## Cs8Al4Si2Te3S11 (space group P1)
ML-r2SCAN+rVV10 results
E_f: -1.33 eV/atom

## Ti₆Zn₇NiAg₂ (space group P4/mmm)
ML-r²SCAN results
E_f: -0.19 eV/atom

## Y₄BiP₂ (space group Cmcm)
ML-r2SCAN+rVV10 results
E_f: -1.42 eV/atom

## Ru5B6 (space group Cmmm)
ML-r²SCAN results
E_f: -0.22 eV/atom